Estimates, from a fitted model

For each compound: ML-estimated energy gap [electronvolts]; ML-estimated volume per atom V₀ [Å³ per atom]; ML-estimated enthalpy of formation [eV/atom]
LaH$_{0.92}$I$_{1.9}$Cl$_{0.1}$: 4.1 30.7 -1.6
Al0.03Ga0.97As (P63mc): 1.5 22.7 -0.43
Mg$_{4}$B$_{6}$O$_{12}$S$_{0.94}$W$_{0.06}$: 7.0 9.87 -2.8
Ga$_{1.6}$Cu$_{0.6}$Se$_{2.4}$: 1.7 23.0 -0.66
C$_{0.05}$Y$_{0.95}$H$_{2.9}$: 2.6 9.65 -0.61
PtSb2S5.7O0.3: 1.2 21.8 -0.31
KRe(SO$_{4}$)$_{2}$: 2.3 14.24 -1.6
Ga$_{1.93}$Fe$_{0.07}$O$_{3}$: 4.3 10.54 -2.2
GaAs$_{0.18}$N$_{0.82}$: 2.1 13.10 -0.56
HoZnAsO: 1.9 17.19 -2.0
BaNa$_{2}$V$_{2}$O$_{7}$: 3.2 14.81 -2.6
Sr2SiTeO6 (P21/c): 4.2 14.90 -2.7
SnBr0.2Cl1.8: 3.7 27.3 -1.1
Ba$_{2}$ZnAg$_{2}$(SO)$_{2}$: 2.3 18.95 -1.7
Na3PH6O8: 6.0 9.97 -1.7
PrHg$_{3}$Br$_{9}$: 3.1 32.7 -1.1